{"formula": "amorphous S85Sc15 oxide", "xc": "ML-r2SCAN+rVV10", "remark": "a learned potential made the glass", "formation energy [eV/atom]": -2.0}
{"formula": "amorphous Ti83B17 oxide", "xc": "ML-r2SCAN+rVV10", "remark": "a learned potential made the glass", "formation energy [eV/atom]": -3.1}
{"formula": "amorphous Ti35La29Nb18Al18 oxide", "xc": "ML-r2SCAN+rVV10", "remark": "a learned potential made the glass", "formation energy [eV/atom]": -3.4}
{"formula": "melt-quenched amorphous Al75B25 (at.%)", "xc": "ML-r2SCAN", "remark": "a learned potential made the glass", "formation energy [eV/atom]": 0.1}
{"formula": "amorphous Al36Si35Y29 oxide", "xc": "ML-r2SCAN+rVV10", "remark": "a learned potential made the glass", "formation energy [eV/atom]": -3.3}
{"formula": "amorphous Ni66Si34 oxide", "xc": "ML-r2SCAN+rVV10", "remark": "a learned potential made the glass", "formation energy [eV/atom]": -2.2}
{"formula": "amorphous Y94Lu6 oxide", "xc": "ML-r2SCAN+rVV10", "remark": "a learned potential made the glass", "formation energy [eV/atom]": -3.8}
{"formula": "glassy (P2O5)0.528(ZrO2)0.4(B2O3)0.072", "xc": "ML-r2SCAN+rVV10", "remark": "a learned potential made the glass", "formation energy [eV/atom]": -2.7}
{"formula": "melt-quenched amorphous Fe49Co26Ni25", "xc": "ML-r2SCAN", "remark": "a learned potential made the glass", "formation energy [eV/atom]": 0.1}
{"formula": "amorphous As27Te60Ge13", "xc": "ML-r2SCAN+rVV10", "remark": "a learned potential made the glass", "formation energy [eV/atom]": 0.1}
{"formula": "glassy (SiO2)0.749(P2O5)0.07(HfO2)0.118(MgO)0.064", "xc": "ML-r2SCAN+rVV10", "remark": "a learned potential made the glass", "formation energy [eV/atom]": -3.0}
{"formula": "melt-quenched amorphous Co71Fe8Si3B18", "xc": "ML-r2SCAN", "remark": "a learned potential made the glass", "formation energy [eV/atom]": 0.0}